Surrogate-model predictions

When a native N interstitial next to Zn at the Al position in 2H-aluminum nitride is calculated with surrogate DFT-HSE06 (remark: shallow levels aren't counted), the E(2-/4-) - E$_{VBM}$ is 5.42 eV.

When P at the Si position next to Bi at the Si position in zinc-blende Si$_{0.5}$Ge$_{0.5}$ [F$\bar{4}$3m] (atomically ordered alloy) is calculated with estimated DFT-HSE06, the binding energy for Bi$_{Si}^{+}$ + P$_{Si}^{+}$ → (Bi$_{Si}$–P$_{Si}$)$^{2+}$ (isolated defects minus complex) is -0.22 eV.

We ran estimated DFT-HSE06 on vanadium (V, which isn't a vacancy) on Si's site next to interstitial Si in diamond cubic Si [Fd-3m] and found that its binding energy for vanadium$_{Si}^{0}$ + Si$_{i}^{+}$ → (vanadium$_{Si}$–Si$_{i}$)$^{+}$ (isolated defects minus complex) is 2.1 eV.

When As at the Hf position next to Ag at the Hf position in monoclinic hafnia is calculated with ML-DFT-HSE06, the binding energy for neutral pair from neutral constituents (isolated defects minus complex) is 3.41 eV.

When Cu in an interstitial position next to Al at the Si position in 4H-silicon carbide [P6$_{3}$mc] is calculated with ML-DFT-HSE06, the binding energy for Al$_{Si}^{-}$ + Cu$_{i}^{+}$ → (Al$_{Si}$–Cu$_{i}$)$^{0}$ (isolated defects minus complex) is 0.85 eV.

We ran ML-DFT-HSE06 on Na at the Ga position next to F at the P position in zinc-blende gallium(III) phosphide [F$\bar{4}$3m] and found that its binding energy for E$_{F}$ = E$_{v}$ + E$_{g}$/2 (isolated defects minus complex) is 2.72 eV.

When diffusion of interstitial Mo in zircon-type hafnium orthosilicate (q=+3) is calculated with ML-predicted DFT-HSE06, the migration barrier is 1.31 eV.

We ran ML-predicted DFT-HSE06 on As on N's site next to Y on Ga's site in wurtzite GaN [P63mc] and found that its binding energy for As$_{N}^{+}$ + Y$_{Ga}^{0}$ + 3 h⁺ → (As$_{N}$–Y$_{Ga}$)$^{4+}$ (isolated defects minus complex) is 0.01 eV.